# Estimates from a network trained on simulations (not simulated directly)

At the ML-r2SCAN with HSE06 band edges level, the YCu2/AlN(0001) interface (remark: this method failed a lab check) shows an n-type SBH of 2.73 eV.